Estimates, from a fitted model

Columns: ML-estimated thermal conductivity [W/(cm K)]; ML-estimated highest phonon frequency [cm⁻¹]; ML-estimated enthalpy of formation [eV/atom]; ML-estimated rigidity [gigapascals]
Ag3In7Se12 is 0.012 222 -0.54 14
ZrC0.792Co0.198 is 0.15 572 -0.9 120
LiY0.96Er0.04F4 is 0.052 469 -4.1 35
CoTl3 is 0.061 177 0.14 18
N8O6Sr3V6 is 0.037 1066 -1.7 41
Pd2S7Sb4Se3 is 0.022 338 -0.29 15
BiCr10S16Te6Tl11 is 0.008 338 -0.61 23
CsMgNdSe3 is 0.010 255 -1.8 15
Br2F11K is 0.009 652 -1.2 7.6
Ge2Nd5Si2 is 0.016 285 -0.8 38
LaSb3Zn3 is 0.019 199 -0.49 29
VCr2Ge4 is 0.031 313 -0.15 78
AlCoOSe is 0.065 661 -1.4 38
B3Ba4GdO10 is 0.015 1250 -3.2 34
Yb3Ga5O12 is 0.059 772 -2.9 80
Ca3Na2S14Si5 is 0.015 601 -1.3 19